ML-r2SCAN predicts that the (010) surface of Ag2BiMo2ClO8 [Cm] (from the bulk band edges) has an ionization potential of 7.1 eV. ML-r2SCAN gives a (102) slab of KNaLaNbO5 [P4/nmm] (from the bulk band edges) an ionization potential of 5.0 eV. ML-HSE06 predicts that a (210) slab of PbSe2 [Pa-3] (from the bulk band edges) has an ionization potential of 4.2 eV. ML-r2SCAN predicts that a (10-2) slab of AgAlGe2O6 [C2/c] (from the bulk band edges) has an ionization potential of 7.0 eV.